Estimated by a model fitted to DFT

estimated r2SCAN+rVV10 gives a Mg(0001)/TiSe2(0001) junction a work per unit area to separate the interface into two free surfaces of 0.96 J/m2.
estimated r2SCAN+rVV10 predicts that an AlB2-type YSi2(10-11)/GeF2(100) junction (remark: this method failed a lab check: work of separation) has a work per unit area to separate the interface into two free surfaces of 0.53 J/m2.